Estimates, from a fitted model

ML-estimated energy gap [eV]
Cs₃Be₃P₅WO₂₀ 4.23
Cu₀.₁₁S₃Sb₁.₈₉ 1.46
Sn2TiN4 1.67
Lu₀.₆₅Tm₀.₃₅VO₄ 3.64
SMo₂Se₃ 1.65
Ag₆AsS₅Br 1.39
Rb₃VB₆O₁₃ (P2₁2₁2₁) 2.88
La₅Cd₆.₃₃N₇O₀.₄Te₃.₆ 1.50
Na₂CdGe₂O₆ 3.86
Na₃.₂Co₀.₈HgP₂ 0.88
AgSmS₂ 2.17
Pb₀.₃₉Sn₀.₆₁Cl₂ 3.70
K2GeTeO6 4.09
Co₂.₁₅Ni₀.₈₅O₄ 1.36
Rb₀.₁K₀.₉NbSe₂ 1.05
AgNaS 1.68
La2FeS4 1.17
Zn₀.₉₈Co₀.₀₂S (P6₃mc) 3.64
Gd0.99Ce0.01BiTe2O 0.41
Mo₀.₉₅S₀.₀₅CoF₆ 2.30
Sr3O4 3.81
AsSCl 2.69
Nb2Mn2O7 2.62
AuIn₅Te₆.₄S₁.₆ 0.86
CsScHgS3 2.75
Li2PdBr4 (P4/mmm) 1.84
Cu₀.₇₂Ga₁.₂₈Se₁.₉ 1.69
MgSb₂ 1.01
SmZn₃P₃ 0.59
BaSe₀.₉S₀.₁ 3.31
SrMnCr₀.₂Ga₀.₈F₇ (C2/c) 4.85
Sc0.97In0.03F3 8.98